The following values are all machine-learning estimates of the named functional's results, rather than calculations or measurements. Some random noise has been added.

The interfacial dopant segregation energy obtained with surrogate r2SCAN for an interface between V3Si (A15) and SiGe(001) containing one Zn atom in place of a host Si atom (remark: an idealized interface) is about -1.73 eV.
For the bulk-to-interface segregation energy for a single S atom replacing Si at the junction of LaNi3 (relaxed from COD 1539220) and Si(111) (remark: an idealized interface), the surrogate r2SCAN value is -2.8 eV.
With the surrogate r2SCAN functional, the segregation energy for Al at a site normally held by Si at the plane of contact between Eu and Si(001) (remark: an idealized interface) works out to -0.9 eV.
Entry for an extra N atom between lattice sites at the interface of Si(001) with an overlayer of amorphous Ho2Si2O7 (remark: an idealized interface; a learned potential made the glass): surrogate r2SCAN bulk-to-interface transfer energy (dopant energy at the best interface site minus that in the semiconductor) = about 0.1 eV.
Property: solute segregation energy (energy with the dopant at its preferred interface site less that with it in the semiconductor); system: an interstitial Fe atom at the buried interface of Fe3Si (D03)-covered Si(111) (remark: an idealized interface); surrogate r2SCAN value: -3.44 eV.
Density functional theory with surrogate r2SCAN puts the bulk-to-interface segregation energy for a single N atom replacing Si where NbC meets Si(001) (remark: an idealized interface) at -2.5 eV.
Property: solute segregation energy (energy with the dopant at its preferred interface site less that with it in the semiconductor); system: the alpha-FeSi2/Si(001) heterointerface hosting a single Ta interstitial (remark: an idealized interface); surrogate r2SCAN value: -1.91 eV.
Surrogate r2SCAN | an interface between V5Si3 and SiGe(110) containing one Fe atom in an interstitial position (remark: an idealized interface) | segregation energy | -3.0 eV
As for the Ni_i defect at the interface between FeB4 and Si(110) (remark: an idealized interface), the interface segregation energy (referenced to the dopant inside the semiconductor, negative if the best interface site attracts it) with surrogate r2SCAN comes out at about -1.5 eV.
The surrogate r2SCAN number for the minimum segregation energy (interface minus semiconductor interior, at the most favourable site) of one Pd atom in an interstitial position located at the Si(001)/WGe2 boundary (remark: an idealized interface) is about -1.5 eV.
Method: surrogate r2SCAN; property: dopant segregation energy; structure: P on a host lattice site placed at the Ag3Sn-on-Si(001) interface (remark: an idealized interface); value: -0.7 eV.
For an interface between Ta2AlC and Si(001) containing B on the Si sublattice (remark: an idealized interface), we find the surrogate r2SCAN solute segregation energy (energy with the dopant at its preferred interface site less that with it in the semiconductor) to be -0.8 eV.
The surrogate r2SCAN prediction for the segregation energy (negative when the best interface site is more stable than a site inside the semiconductor) of a single Mo interstitial at the junction of NiGe and Si(001) (remark: an idealized interface) is -2.2 eV.
